Properties predicted by machine learning for materials that may not exist (not simulated directly).

- Rb₂Ni₃S₄ (space group No. 69), T/K = 300: ML-r2SCAN k_L (no isotope scattering) 3.1 W m-1 K-1
- ZnAl₂SN₂ (space group No. 156), temperature: 300: ML-r2SCAN+rVV10 mean κ_lat at 300 K with no phonon–isotope scattering (r2SCAN phonon BTE) 60 W m-1 K-1
- Ga₂SeS (space group No. 156): ML-r2SCAN+rVV10 mean κ_lat at 300 K with no phonon–isotope scattering (r2SCAN phonon BTE) 20 W m-1 K-1
- Bi15PtV16O64 (space group I-4m2), at 300 K: ML-r2SCAN k_L (no isotope scattering) 1.1 W m-1 K-1
- K3Au3As2 (space group R-3m), at 300 K: ML-r2SCAN k_L (no isotope scattering) 0.6 W m-1 K-1
- MgZnBeS3 (space group Pna21), at 300 K: ML-r2SCAN+rVV10 k_L (no isotope scattering) 13 W m-1 K-1
- YAgSe2 (space group Cm): ML-r2SCAN+D4 mean κ_lat at 300 K with no phonon–isotope scattering (r2SCAN phonon BTE) 1.1 W m-1 K-1
- HfV(BO₃)₂ (space group No. 148), T/K = 300: ML-r2SCAN+U k_L (no isotope scattering) 13 W m-1 K-1
- KGdMnTe₃ (space group No. 63), T/K = 300: ML-r2SCAN+rVV10 k_L (no isotope scattering) 1.0 W m-1 K-1
- Na₂MgUSe₄ (space group No. 2), T/K = 300: ML-r2SCAN+rVV10 k_L (no isotope scattering) 1.8 W m-1 K-1
- K₂ZnSnO₄ (space group No. 121), temperature: 300: ML-r2SCAN+rVV10 mean κ_lat at 300 K with no phonon–isotope scattering (r2SCAN phonon BTE) 3.0 W m-1 K-1
- tricalcium diphosphide (space group No. 12), T/K = 300: ML-r2SCAN+rVV10 k_L (no isotope scattering) 2.2 W m-1 K-1
- CdTiTeO₆ (space group No. 160): ML-r2SCAN mean κ_lat at 300 K with no phonon–isotope scattering (r2SCAN phonon BTE) 5 W m-1 K-1
- CaCoF₆ (space group No. 148), T/K = 300: ML-r2SCAN+U k_L (no isotope scattering) 1.6 W m-1 K-1
- AgInHfS₄ (space group No. 2): ML-r2SCAN mean κ_lat at 300 K with no phonon–isotope scattering (r2SCAN phonon BTE) 1.1 W m-1 K-1
- AuCuIn₂S₄ (space group No. 82), T/K = 300: ML-r2SCAN+rVV10 k_L (no isotope scattering) 0.7 W m-1 K-1